Estimates from a network trained on simulations for possibly hypothetical materials:

We ran an ML model of a dielectric-dependent hybrid with spin–orbit coupling on the PbGeO3/NaTaO3 heterojunction on Ba0.5Sr0.5Zr0.25Ge0.75O3(001) (remark: this method failed a lab check) and found that its band offset CBM(NaTaO3) − CBM(PbGeO3) is 2.32 eV. When the Ca-terminated CaTiO3(010) (orthorhombic perovskite structure)/Hf(0001) interface is calculated with ML-r2SCAN+rVV10 with HSE06 band edges, the ΦBn is 0.18 eV. We ran ML-r2SCAN+rVV10 on amorphous Si48Zr44H8 (mass density 2.327 g cm⁻³) (remark: a learned potential made the glass) and found that its energy of formation ΔEf is -0.45 eV atom⁻¹. We ran ML-r2SCAN with HSE06's shift on amorphous 95ZrO2–5SiO2 (mol%) (remark: a learned potential made the glass; this method failed a lab check) and found that its predicted optical gap E_opt from Tauc extrapolation is 5.09 eV.